Q: What does ML-r2SCAN+rVV10 with HSE06 band edges give for I$_\text{Te}$ in ordered Mg$_{0.5}$Zn$_{0.5}$Te (I$\bar{4}$2d) (at the defect's most favorable μ limit) (remark: further charges may be stable)?
A: The defect formation energy at mid-gap is 0.62 eV.

Q: What does ML-r2SCAN with HSE06 band edges give for Si$_\text{B}$ in Sr$_{7}$Hf(BO$_{3}$)$_{6}$ (R$\bar{3}$) (at the defect's most favorable μ limit) (remark: further charges may be stable)?
A: The defect formation energy at mid-gap is 0.69 eV.

Q: What does an ML model of the study of a defect (r2SCAN+rVV10, against HSE06's band edges) give for Li$_\text{Cd}$ in HgCd$_{2}$S$_{3}$ (Cc) (remark: further charges may be stable)?
A: The ΔH$_{f}$ of the defect at E$_{F}$ = E$_{VBM}$ + E$_{g}$/2 in its most favorable growth limit is 0.43 eV.

Q: What does an ML model of the study of a defect (r2SCAN+rVV10, against HSE06's band edges) give for H$_\text{i}$ in chalcopyrite CuBS$_{2}$ (remark: further charges may be stable)?
A: The ΔH$_{f}$ of the defect at E$_{F}$ = E$_{VBM}$ + E$_{g}$/2 in its most favorable growth limit is 2.07 eV.